Approximate values from a learned model for possibly hypothetical materials

ML-r2SCAN predicts that a neutral vacancy on the silicon sublattice (VSi) in SrSiN2 (Pna21, #33) (under silicon-rich conditions) has a change in total magnetic moment of 0.00 μ_B.